According to ML-r²SCAN with hybrid band edges, the a-Ta₀.₇B₀.₃O₂.₂/InGaP₂ interface (remark: a learned potential made the glass; this method failed a lab check) has a ΔEc (barrier for electrons) of 1.28 eV.

At the ML-r²SCAN+rVV10 level, tetragonal BiOF(001)/orthorhombic BiVO₄(001) (remark: this method failed a lab check) shows a W_sep of 0.64 J m⁻².

According to ML-r²SCAN, Ca1 F6 Mg1 Rb2 (P4/mcc, #124) has a r2SCAN high-frequency relative permittivity of 2.10.

According to ML-r²SCAN+rVV10, hexagonal Hf₂S(0001)/tetragonal MnF₂(100) (remark: this method failed a lab check) has a W_sep of 2.44 J m⁻².

At the ML-r²SCAN+U level, the (100) surface of DyLuV2O8 (I-4m2) shows a specific surface energy of 0.69 J m⁻².

According to ML-r²SCAN, C3 Sc1 W2(10-11) (P6₃/mmc, #194) has a specific surface energy of 2.98 J m⁻².

At the ML-r²SCAN level, Sr5CaAu6 (Immm) shows a bulk modulus B of 44.6 GPa.

According to ML-r²SCAN, Ti7O8N3 (C2/m) has an estimated band-gap energy of 0.00 eV.

At the ML-BEEF-vdW, on RPBE's structures level, At1 Ba2 C2(0 0 1) (C2/c, #15) shows an E_ads(N) from BEEF-vdW of 0.11 eV.

At the ML-r²SCAN level, Al1 Cu2 Ga1 S1 Se3(1 3 0) (C2, #5) shows an IP of 5.33 eV.

According to ML-r²SCAN, Ag1 Al2 Mn1 (Pnma, #62) has a modulus of rigidity of 50 GPa.

According to an ML model of a dielectric-dependent hybrid+SOC, the YScO₃/PbTiO₃ heterojunction on SrTiO₃(001) (remark: this method failed a lab check) has a conduction band step from YScO₃ to PbTiO₃ of -3.29 eV.

At the ML-HSE06+SOC level, the Ga₀.₈₇₅In₀.₁₂₅As/In₀.₂₅Al₀.₇₅As₀.₄₃₇₅P₀.₅₆₂₅ heterojunction on GaAs(110) (remark: this method failed a lab check) shows a conduction band step from In₀.₁₂₅Ga₀.₈₇₅As to In₀.₂₅Al₀.₇₅As₀.₄₃₇₅P₀.₅₆₂₅ of 0.20 eV.

At the ML-r²SCAN level, HgAs3Pb2F15 (P-1) shows a hole effective mass of 4.2 m_e.

According to ML-HSE06+SOC, the InP₀.₀₆₂₅As₀.₉₃₇₅/GaSb₀.₄₃₇₅As₀.₅₆₂₅ heterojunction on GaP₀.₂₅Sb₀.₇₅(110) (remark: this method failed a lab check) has a valence band step from GaAs₀.₅₆₂₅Sb₀.₄₃₇₅ to InAs₀.₉₃₇₅P₀.₀₆₂₅ of -0.25 eV.

According to ML-r²SCAN+rVV10 with HSE06 band edges, rhombohedral Sb₂Te₂Se(0001) grown on orthorhombic Cd₂GeAs₄(001) has a valence band step from Cd₂GeAs₄ to Sb₂Te₂Se of -0.11 eV.

At the ML-r²SCAN+rVV10 level, As2 La2 Sb3 Sn1(0 0 1) (C2/m, #12) shows a specific surface energy of 0.63 J m⁻².

At the ML-r²SCAN+rVV10 level, Bi2CBr2 (R-3m) (at 300 K) shows a κL (isotopically pure) of 3.7 W/mK.

According to ML-r²SCAN, a dilute Sn solute in Ag (Fm-3m) has an enthalpy of dissolution of the solute from its elemental form of 0.04 eV.

According to ML-HSE06, BaAl2Si3O10 (P21/m) has a high-frequency relative permittivity of 2.49.

At the ML-r²SCAN level, Al2 Mn1 Ti1 (I4/mmm, #139) shows a formation energy from the elements of -0.35 eV atom⁻¹.

At the ML-r²SCAN level, C4 Hf1 Ta3 (Pm-3m, #221) (remark: without LO-TO splitting) shows a highest Γ-point phonon frequency of 649 cm⁻¹.

According to ML-r²SCAN, a neutral O vacancy in Cu2VO4 (I41/amd) (O-rich) has an E_f of 3.49 eV.

According to ML-HSE06, the (10-12) surface of GeTe (P-31c) (from the bulk band edges) has an IP of 4.48 eV.